Surrogate-model predictions

P-3m1 SiTe2(0001) on Cmcm ZrSi(001) by ML-estimated r²SCAN+rVV10 -> W_sep 1.61 J m⁻²
Sb(0001) [R3̄m] on a Ni(111) [Fm3̄m] substrate by ML-estimated r²SCAN+rVV10 -> W_sep 1.86 J m⁻²
Ru(101̄0) [P6₃/mmc] on a CuAu(101) [P4/mmm] substrate by ML-estimated r²SCAN+rVV10 -> W_sep 3.7 J m⁻²
CsPbBr₃(110) [Pm3̄m] on a MgTa₂O₆(101) [P4₂/mnm] substrate by ML-estimated r²SCAN+rVV10 -> W_sep 0.45 J m⁻²